Calculated results with some random noise added

approximate HSE run on HfO2 (space group Pca21), Mg on Hf's site next to Mg on Hf's site (remark: Mg_Hf–Mg_Hf(-4) may not be converged) finished: E_CBM - E(2-/4-) = 3.5 eV
approximate HSE run on corundum (Al2O3), O monovacancy next to a C-on-Al substitution (remark: C_Al–v_O(-1) can rearrange into a lower defect; C_Al–v_O(-2) can rearrange into a lower defect; C_Al–v_O can rearrange into a lower defect) finished: E_CBM - E(-/2-) = 0.83 eV